Task: estimate the ML-DFT-HSE06 result for Mg2CaH6 (Pnma).
Answer: estimated band gap 4.4 eV

Q: What does ML-DFT-HSE06 give for tetragonal Sc4Ge2C (I4/mmm)?
A: The estimated band gap is 0.0 eV.

Task: estimate the ML-DFT-HSE06 result for hexagonal RbLa2C6O6N6Cl (P63/m).
Answer: estimated band gap 5.8 eV

Q: What does ML-G0W0 with spin-orbit coupling give for triclinic CaHfGeO5 (P-1)?
A: The estimated band gap is 6.5 eV.